Estimates for ideal, clean interfaces

| Formula | Theory | Remark | Work of separation [J/m²] |
|---|---|---|---|
| hexagonal YGa2(10-11)/orthorhombic Nb2C(100) interface | estimated r²SCAN+rVV10 | - | 2.83 |
| tetragonal V8N(100)/CsCl-type YbIn(110) interface | estimated r²SCAN+rVV10 | - | 3.09 |
| orthorhombic AuSn4(010)/fcc Au(100) interface | estimated r²SCAN+rVV10 | - | 1.63 |
| P-6m2 WC(11-20) on I-42d CuGaS2(103) | estimated r²SCAN+rVV10 | this method failed a lab check: work of separation | 2.71 |